Properties predicted by machine learning for known or invented materials (not simulated directly).

Crystal; Space group; Functional; ⟨ε2^inter⟩ (800–2500 nm)
AlGa₈Sc₂; P4/mmm; ML-DFT (r2SCAN); 64.4
Sc₄COTe₂; P2/m; ML-DFT (r2SCAN); 10.0
GeCu2Ga3; Cmmm; ML-DFT (r2SCAN); 54.1
Mo₂Nb₂Zr; Cmcm; ML-DFT (r2SCAN); 45.6